Output of a DFT surrogate

Crystal  Symmetry  Theory  Bulk modulus [GPa]
PtNiMg₄  I422  ML-DFT (r2SCAN)  77
Co₂Zr₃  R3̄m  ML-DFT (r2SCAN)  116